Output of a DFT surrogate for known or invented materials (not calculations)

Crystal; Space group; Functional; Remark; Result
Mg3Sc3MnZn2O12; P-1, no. 2; ML-r2SCAN+U+rVV10; -; bulk modulus B 157 GPa
YH2 on InGaAs2(110); -; ML-r²SCAN; -; interfacial energy per unit area (γ_int) -0.19 J/m2
Mg2SnAs2; P-3m1, no. 164; ML-r²SCAN; -; static k value 76
ML BiOBr in contact with Ir(111); -; ML-r2SCAN+rVV10; -; unrelaxed work of separation W_sep 0.44 J/m2
Y in Pd at 600 K; -; ML-r²SCAN; -; intergranular segregation free energy -0.44 eV
C17H20P2; P2_1, no. 4; ML-r2SCAN+rVV10; -; hole mass 8.4 m₀
non-crystalline Ga34Si19As29Te18; -; an ML model of a learned potential; -; mass density 4.73 g/cc
BAs(110) with a LiI(110) overlayer; -; ML-r2SCAN+rVV10; this method failed a lab check; interfacial work of separation 0.46 J/m2